ML-r²SCAN predicts that Rb₂Al₄O₇ (P1̄) has a ΔE to next CB of 2.16 eV.
ML-r²SCAN gives K₂MgRuH₆ (P3̄m1) an effective hole mass parallel to the ab plane of 34 m_0.